## LaAsP4 in P21/m
ML-HSE06 results
predicted band gap: 0.57 eV

## ZnGa2GeN4 in Pmn21, (0 1 0) face
ML-r2SCAN results
valence band maximum below the vacuum level: 5.83 eV

## YbFeP in Pnma, (100) surface
ML-r2SCAN results
work function: 2.74 eV

## Au2MnCr2S6 in P-1
ML-HSE06 results
predicted band gap: 0.91 eV